ML-r2SCAN, quasi-harmonic to first order gives cubic Cu2ScIn [Fm-3m] a mean linear thermal expansion coefficient at 300 K from r2SCAN of 16.0 10⁻⁶/K. ML-r2SCAN meta-GGA gives monoclinic Sr2MoGa2 [C2/m] a predicted energy gap of 0.00 eV.